# Approximate values from a learned model (not first-principles results)

Al$_2$O$_3$/HfRu interface, interfacial oxygen 2 nm⁻² / ML-DFT (r2SCAN) (remark: a learned potential made the glass; this method failed a lab check) / effective work function (EWF): 3.94 eV
amorphous Mg–Si–O–N (24.2 at.% Mg, 20.6 at.% Si, 34.8 at.% O and 20.4 at.% N) / ML-DFT (r2SCAN) (remark: a learned potential made the glass) / estimated gap with tail states: 3.10 eV
junction between β-AlIn$_{0.25}$Ga$_{0.75}$O$_3$ and β-Al$_{0.5}$In$_{0.25}$Ga$_{1.25}$O$_3$ on β-Al$_{1.25}$Ga$_{0.75}$O$_3$(010) / an ML model of a dielectric-dependent hybrid+SOC (remark: this method failed a lab check) / valence band offset (β-AlIn$_{0.25}$Ga$_{0.75}$O$_3$ relative to β-Al$_{0.5}$In$_{0.25}$Ga$_{1.25}$O$_3$): -0.19 eV
monolayer WSe$_2$ supported on Ag(111) / ML-r2SCAN+rVV10 with HSE06 band edges (remark: this method failed a lab check) / E$_c$ − E$_F$ at the interface: 0.53 eV
Hg0.0625Cd0.9375Te/CdSe on CdTe(001) / ML-HSE06+SOC (remark: this method failed a lab check) / valence band offset (Hg$_{0.0625}$Cd$_{0.9375}$Te relative to CdSe): 0.46 eV
InMo$_2$N$_3$ in R3m / ML-DFT (r2SCAN) / estimated band gap E$_g$: 0.00 eV
C8H12CuN18O6 in P1 / ML-r2SCAN+D4 / K$_0$: 21.3 GPa
Sn(100)/MgSiN$_2$(010) stack / ML-r2SCAN+rVV10 (remark: this method failed a lab check) / work of separation (WoS): 0.94 J m⁻²
junction between AlGaAs (Al fraction 0.8125) and InAlP (In fraction 0.25) on In$_{0.25}$Al$_{0.75}$P(110) / ML-HSE06+SOC (remark: this method failed a lab check) / conduction band offset (In$_{0.25}$Al$_{0.75}$P relative to Al$_{0.8125}$Ga$_{0.1875}$As): -0.09 eV
Ra2MnSe2F2 in P-4m2 / ML-DFT (r2SCAN) / K$_0$: 47.3 GPa
largely disordered Ti3Sc on amorphous Al2O3 / ML-DFT (r2SCAN) (remark: a learned potential made the glass; this method failed a lab check) / effective work function (EWF): 3.46 eV
ZnAl2Se4 in P1 / ML-DFT (r2SCAN) / low-frequency dielectric constant: 8.4